Rough figures, taken from calculations and perturbed at random

When substitutional Ca on the Ga sublattice diffusing with a Ga vacancy carrying total charge -4 in GaP (F-43m) (zinc-blende) is calculated with approximate r2SCAN (remark: The guest and the vacancy have formal charges of one sign, so they may repel, and be kept together only by the definition; The r2SCAN search in 216 sites also met a path whose top is at only about 1.9 eV), the migration barrier (in all three dimensions) is 2.04 eV. We ran approximate r2SCAN on interstitial Ru with charge +1 in BN (zinc-blende, unpaired electrons: 1) and found that its kinetic barrier to long-range diffusion (in all three dimensions) is 2.41 eV. We ran approximate r2SCAN on He interstitial in fcc Pt and found that its hopping barrier for long-range diffusion (in all three dimensions) is 0.12 eV. We ran approximate r2SCAN on the 0 state of Pt_i in La2O3 (P-3m1) (hexagonal) and found that its migration barrier (within the (0 0 1) plane) is 1.85 eV. When interstitially diffusing Ti, q = +2 in monoclinic HfO2 is calculated with approximate HSE06 (remark: If the spin changes on the way, to 2 unpaired electrons, the barrier in r2SCAN could be as low as 2.66 eV; If the spin changes on the way, to 2 unpaired electrons, the barrier in HSE06 could be as low as 2.61 eV), the activation energy for migration (along [1 0 1]) is 3.15 eV. We ran approximate r2SCAN on Ag atom at an interstitial site, q = +1 in C (diamond-cubic) and found that its long-range migration barrier (in all three dimensions) is 4.18 eV. We ran approximate HSE06 on palladium migration by the interstitial mechanism in Ga2O3 (C2/m) (β-phase, charge 0) and found that its long-range migration barrier (along [0 1 0]) is 0.04 eV. We ran approximate r2SCAN on diffusing Si interstitials in the 0 charge state in Cu2O (Pn-3m) (cuprite) (remark: The search reached its limit of time before it had tried every likely hop, so a lower path is likelier than usual; The lowest form's or the saddle's largest moves, in the smaller cell and then in HSE06, add up to over 0.8 Å, so HSE06's value is less sure) and found that its migration barrier (in all three dimensions) is 2.16 eV.